Machine-learning estimates for materials that may not exist (not simulated directly):

[ML-r2SCAN] monoclinic Cu4 Ir1 Sc1 in C2/m: product of bulk resistivity and mean free path (ρ0λ) along the optimal axis = 11.3 ×10⁻¹⁶ Ω m²
[ML-r2SCAN] orthorhombic Al2 Cu9 Ge4 Sm3 in Cmcm: product of bulk resistivity and mean free path (ρ0λ) along the optimal axis = 17.4 ×10⁻¹⁶ Ω m²
[ML-r2SCAN+rVV10] NiIrTe6 in R-3: product of bulk resistivity and mean free path (ρ0λ) along the optimal axis = 17.1 ×10⁻¹⁶ Ω m²
[ML-r2SCAN] Fe2RuAl in P4/mmm: product of bulk resistivity and mean free path (ρ0λ) along the optimal axis = 12.1 ×10⁻¹⁶ Ω m²
[ML-r2SCAN] orthorhombic Al6 Cu6 Ti1 in Immm: product of bulk resistivity and mean free path (ρ0λ) along the optimal axis = 12.9 ×10⁻¹⁶ Ω m²
[ML-r2SCAN] tetragonal Al4 Mn1 Ni15 in P4/mmm: product of bulk resistivity and mean free path (ρ0λ) along the optimal axis = 11.7 ×10⁻¹⁶ Ω m²
[ML-r2SCAN] monoclinic Cu1 La2 Zn3 in Cm: product of bulk resistivity and mean free path (ρ0λ) along the optimal axis = 15.7 ×10⁻¹⁶ Ω m²
[ML-r2SCAN] rhombohedral Au4 In1 La2 Si1 Sn2 in R3m: product of bulk resistivity and mean free path (ρ0λ) along the optimal axis = 17.7 ×10⁻¹⁶ Ω m²
[ML-r2SCAN] orthorhombic Al3 Hf1 Ir2 Ni1 Zr2 in Amm2: product of bulk resistivity and mean free path (ρ0λ) along the optimal axis = 8.8 ×10⁻¹⁶ Ω m²
[ML-r2SCAN] hexagonal Ga1 Mg1 Tm1 in P63mc: product of bulk resistivity and mean free path (ρ0λ) along the optimal axis = 42.3 ×10⁻¹⁶ Ω m²
[ML-r2SCAN] tetragonal Ga1 Ge2 Nb5 in P-4m2: product of bulk resistivity and mean free path (ρ0λ) along the optimal axis = 12.5 ×10⁻¹⁶ Ω m²
[ML-r2SCAN] AlPd5Ge in P4/mmm: product of bulk resistivity and mean free path (ρ0λ) along the optimal axis = 15.3 ×10⁻¹⁶ Ω m²
[ML-r2SCAN] orthorhombic Ag3 Na2 Sb3 Sn4 in Pmma: product of bulk resistivity and mean free path (ρ0λ) along the optimal axis = 24.1 ×10⁻¹⁶ Ω m²
[ML-r2SCAN] NiGeAlCu in P4mm: product of bulk resistivity and mean free path (ρ0λ) along the optimal axis = 9.9 ×10⁻¹⁶ Ω m²
[ML-r2SCAN] Zr6Ir5Ga in Immm: product of bulk resistivity and mean free path (ρ0λ) along the optimal axis = 12.5 ×10⁻¹⁶ Ω m²
[ML-r2SCAN] monoclinic Ru1 Ti5 Zn4 in Cm: product of bulk resistivity and mean free path (ρ0λ) along the optimal axis = 35.4 ×10⁻¹⁶ Ω m²
[ML-r2SCAN] monoclinic Al1 Ga3 In10 Mg8 in P21/c: product of bulk resistivity and mean free path (ρ0λ) along the optimal axis = 11.5 ×10⁻¹⁶ Ω m²
[ML-r2SCAN] trigonal B3 In1 Ni1 Y1 in P-31m: product of bulk resistivity and mean free path (ρ0λ) along the optimal axis = 15.2 ×10⁻¹⁶ Ω m²
[ML-r2SCAN] rhombohedral ordered Sn0.6Ge0.4 in R-3m: product of bulk resistivity and mean free path (ρ0λ) along the optimal axis = 25.1 ×10⁻¹⁶ Ω m²
[ML-r2SCAN] orthorhombic Ca1 La5 Te6 in Cmmm: product of bulk resistivity and mean free path (ρ0λ) along the optimal axis = 18.7 ×10⁻¹⁶ Ω m²
[ML-r2SCAN] Sc6Ga2Al in Immm: product of bulk resistivity and mean free path (ρ0λ) along the optimal axis = 36.5 ×10⁻¹⁶ Ω m²
[ML-r2SCAN] hexagonal Ga3 Ni1 Rh1 Ti1 Zr3 in P-6: product of bulk resistivity and mean free path (ρ0λ) along the optimal axis = 13.0 ×10⁻¹⁶ Ω m²
[ML-r2SCAN] Ba4Ca4GeN2 in C2/m: product of bulk resistivity and mean free path (ρ0λ) along the optimal axis = 63.1 ×10⁻¹⁶ Ω m²
[ML-r2SCAN+rVV10] monoclinic Ge1 S4 Sb1 in C2/m: product of bulk resistivity and mean free path (ρ0λ) along the optimal axis = 17.7 ×10⁻¹⁶ Ω m²
[ML-r2SCAN+rVV10] trigonal O2 Se2 Y3 in P3m1: product of bulk resistivity and mean free path (ρ0λ) along the optimal axis = 23.7 ×10⁻¹⁶ Ω m²
[ML-r2SCAN] tetragonal Ga1 Nb2 Ti1 in P4/mmm: product of bulk resistivity and mean free path (ρ0λ) along the optimal axis = 8.4 ×10⁻¹⁶ Ω m²
[ML-r2SCAN] orthorhombic Ga1 Pt1 Sc1 Si1 in Cmc21: product of bulk resistivity and mean free path (ρ0λ) along the optimal axis = 17.0 ×10⁻¹⁶ Ω m²
[ML-r2SCAN+U] MnGa2SbO8 in Cmmm: product of bulk resistivity and mean free path (ρ0λ) along the optimal axis = 38.2 ×10⁻¹⁶ Ω m²
[ML-r2SCAN] rhombohedral Ba6 Pd1 Te1 in R-3: product of bulk resistivity and mean free path (ρ0λ) along the optimal axis = 53.7 ×10⁻¹⁶ Ω m²
[ML-r2SCAN] orthorhombic As1 Ga4 Lu1 in Pnma: product of bulk resistivity and mean free path (ρ0λ) along the optimal axis = 19.0 ×10⁻¹⁶ Ω m²
[ML-r2SCAN] shandite-type Pd3Tl2S2: product of bulk resistivity and mean free path (ρ0λ) along the optimal axis = 22.3 ×10⁻¹⁶ Ω m²
[ML-r2SCAN] Mg2IrIn2 in C2/m: product of bulk resistivity and mean free path (ρ0λ) along the optimal axis = 12.3 ×10⁻¹⁶ Ω m²